Estimates, from a fitted model

# ML-estimated elastic constant C12 [GPa]
cubic TiTc0.273Ni0.637 (#225) | 130
TbGa9.35Cu2.65 | 51
Ca0.6Sr0.4PdF4 | 58
Rb2PtBr6 | 10
Na0.8K0.2BrO3 | 16
cubic Ni0.98Sn0.02 (#225) | 150
MoNbTi | 130
Ba3LiNb3O11 | 80
Co2InTi | 120
AgBiCl6Rb2 | 21
Zr0.3Mo0.7 | 160
Te0.09S0.91 | 6.3
TmAsO3.2N0.8 | 55
MoO12Sc2Sr3Te | 90
Y0.9Lu0.1 | 29
CaP2 | 32